Read every value below as a machine-learned estimate of what the stated method would give, not as a calculation or measurement. Some random noise has been added.

As for the (F_{O} + Fe_{i}) complex in MgO (Fm-3m, no. 225), the pair binding energy (neutral pair from neutral constituents, isolated defects minus complex) with ML-estimated HSE06 comes out at 1.3 eV.
We consider Te on O's site next to interstitial Pd in hexagonal La2O3 (P-3m1), for which the ML-estimated HSE06 complex binding energy (neutral defects, energy cost of separating the pair) is -0.17 eV.
Note that the ML-estimated HSE06 binding energy (positive if they attract) (between neutral defects) for Cd on Ga's site next to interstitial S in zinc-blende GaP (F-43m) is about 0.67 eV.
For the B–Mn complex (B$_{\mathrm{Al}}$–Mn$_{\mathrm{i}}$) in wurtzite aluminium nitride (No. 186), the binding energy E$_{b}$ (neutral pair from neutral constituents, positive if bound) at the ML-estimated HSE06 level of theory is 1.9 eV.
Checked the ML-estimated HSE06 binding energy (positive if they attract) (between neutral defects) for a complex of the Mn interstitial and a Se-for-O substitution in o-HfO₂ (Pca2₁, #29) and got 0.1 eV.
Entry for a Zn–Sc defect pair ($\mathrm{Zn_{Ga}}$–$\mathrm{Sc_{Ga}}$) in alpha-GaN: ML-estimated HSE06 E$_{bind}$ (neutral defects, positive = bound) = 1.0 eV.
Note on a pair made of a sulfur-for-selenium substitution and a bismuth-for-tungsten substitution in 2H-WSe2 (No. 194): association energy (neutral pair from neutral constituents, positive if bound) with ML-estimated HSE06 is about 0.06 eV.
Density functional theory with ML-estimated HSE06 puts the binding energy (positive if they attract) (between neutral defects) for the gold–sodium complex (Au_i–Na_Ti) in anatase titanium dioxide (I41/amd) at about 2.3 eV.
System: Ti in an interstitial position adjacent to B in an interstitial position in corundum (Al2O3); functional: ML-estimated HSE06; pairing energy for neutral pair from neutral constituents (energy released on pairing): 2.2 eV.
ML-estimated HSE06 | As-site Cl complexed with a F interstitial (Cl_As–F_i) in cubic AsB | pairing energy for neutral defects (energy released on pairing) | 3.3 eV
ML-estimated HSE06 predicts the pair binding energy (positive means attraction) for neutral pair from neutral constituents for a C atom occupying a N lattice site adjacent to a Cr interstitial (C$_\text{N}$–Cr$_\text{i}$) in h-boron nitride (P6$_3$/mmc) to be 4.0 eV.
